| compound | space group | system | method | remark | result |
|---|---|---|---|---|---|
| TaPd$_{3}$/Ge(110) contact | - | - | ML-r²SCAN | - | interface energy 0.42 J/m² |
| GaAsP (P fraction 0.125)/ZnSe on InP(001) | - | - | ML-HSE06 + spin-orbit coupling | this method failed a lab check | electron barrier from the first layer into the second 0.28 eV |
| Sc6IrSb2 | P-62m | - | ML-r²SCAN | - | shear modulus 43.4 GPa |
| SrCdSbH | P3m1 | (11-20) surface | ML-r²SCAN | - | ionization potential 4.34 eV |
| Ca$_{2}$P$_{2}$S$_{6}$ | #14 | N$_{\mathrm{S}}$ | ML-r2SCAN with HSE06 band edges | further charges may be stable | transition level above valence band (0/-1) 1.11 eV |
| BaRa3Pd4Cl24 | P3112 | - | ML-HSE | - | electronic permittivity 3.83 |
| Ga$_{3}$W | #225 | neutral Va$_{\mathrm{Ga}}$, Ga-rich | ML-r²SCAN | - | formation energy -0.55 eV |
| glassy Fe$_{0.46}$Co$_{0.35}$B$_{0.19}$ | - | - | ML-r²SCAN | a learned potential made the glass; the modulus is about 15% above a fully relaxed glass's | Young's modulus 176 GPa |
| glassy Fe$_{0.38}$W$_{0.26}$B$_{0.15}$C$_{0.21}$ | - | - | ML-r²SCAN | a learned potential made the glass | formation energy 0.22 eV/atom |
| Ta on α-Ga2O3(11-20) | - | - | ML-r²SCAN | - | interface energy -3.19 J/m² |
| NiSi$_{2}$Se$_{4}$ | #227 | - | ML-r²SCAN | - | plasma frequency 1.42 eV |
| Ba3MgNb2O9 | P-3m1 | Al on Mg's site | ML-HSE | further charges may be stable | transition level above valence band (+1/0) 4.09 eV |
| Mg$_{2}$LaSnN | #123 | - | ML-r²SCAN | - | estimated band gap 0.00 eV |
| Ge$_{0.13}$Sb$_{0.35}$Se$_{0.26}$S$_{0.26}$ glass | - | - | ML-r2SCAN+rVV10 | a learned potential made the glass | formation energy -0.15 eV/atom |
| film of Pt(111) on TaSi$_{2}$(10$\bar{1}$1) | - | - | ML-r2SCAN+rVV10 | this method failed a lab check | work of separation 4.56 J/m² |
| calcium nitride bromide | #166 | (10$\bar{1}$1) slab, from the bulk band edges | ML-HSE | - | ionization potential 4.86 eV |